Estimates, from a fitted model

# ML-estimated Debye temperature [kelvins]; ML-estimated Young's modulus [gigapascals]
C2 Sn2 V1 Zr3 (P3m1, #156): 396 200
Cu1 Hf3 (Pm-3n, #223): 226 140
Au4 Ce1 Ta2: 194 130
C1 Cr1 Ta2: 393 310
Br2 Eu1: 162 32
O1 Se1: 189 28
Mo1 Re2: 367 350
Nd1 Si3 Te1: 306 110
Ho6 Mg1 Se14 Si2: 239 75
Ir₀.₅₈Rh₀.₂₇Lu₀.₀₉Se₂: 258 130
Mg1 Ta3: 223 150
ZnSc₂S₁.₂₈Se₂.₇₂: 287 77
Mn3 Pd1 Si1 (P2₁3, #198): 396 170
C2 Fe3 Lu1: 405 220
ZrP₀.₁₅N₀.₈₅: 521 340
Ba3 Co1 O6 Rh1: 291 110